Rough figures, taken from calculations and perturbed at random

formula  space group  case  theory  remark  result
elemental silicon  -  bismuth-selenium pair (Bi_Si–Se_Si)  approximate HSE06  -  transition level below conduction band (+1/0) 0.32 eV
tungstenite (tungsten disulphide)  P6_3/mmc, No. 194  nitrogen-vacancy pair (N_S–Vac_S)  approximate HSE06  -  transition level below conduction band (0/-1) 0.5 eV
3C-carborundum  -  beryllium dopant on a silicon site  approximate HSE06  -  transition level below conduction band (0/-1) 1.77 eV
HfZrO4  Pc  Ga on Hf's site next to Mg on Hf's site, an ordered alloy  approximate HSE06  some electrons of Ga_Hf–Mg_Hf(-5) may be the host's own; Ga_Hf–Mg_Hf(-5) may not be converged; the host may rearrange around Ga_Hf–Mg_Hf(-5)  transition level below conduction band (-3/-5) 0.41 eV
wurtzite AlN  P63mc  Si on Al's site next to Si on Al's site  approximate HSE06  at or just beyond a band edge in HSE06  transition level below conduction band (0/-2) 0.15 eV
monoclinic zirconium oxide  -  yttrium-vacancy pair (Y_Zr–Vac_O)  approximate HSE06  at or just beyond a band edge in HSE06  transition level below conduction band (-1/-2) -0.15 eV
α-quartz silicon dioxide  P3_221, No. 154  boron-magnesium pair (B_Si–Mg_Si)  approximate HSE06  -  transition level below conduction band (-1/-2) 4.33 eV
molybdenite (molybdenum(IV) sulfide)  P6_3/mmc, No. 194  carbon-fluorine pair (C_S–F_S)  approximate HSE06  at or just beyond a band edge in HSE06  transition level below conduction band (-2/-3) -0.3 eV
m-hafnium dioxide  -  lutetium-scandium pair (Lu_Hf–Sc_Hf)  approximate HSE06  the host may rearrange around Lu_Hf–Sc_Hf(+2); the host may rearrange around Lu_Hf–Sc_Hf(+1)  transition level below conduction band (+2/+1) 5.17 eV
h-boron nitride  -  magnesium-nitrogen pair (Mg_B–N_B)  approximate HSE06  -  transition level below conduction band (+2/+1) 4.93 eV
β-trisilicon tetranitride  P6_3/m, No. 176  carbon-hafnium pair (C_N–Hf_Si)  approximate HSE06  some electrons of C_N–Hf_Si(-2) may be the host's own  transition level below conduction band (-1/-2) 0.47 eV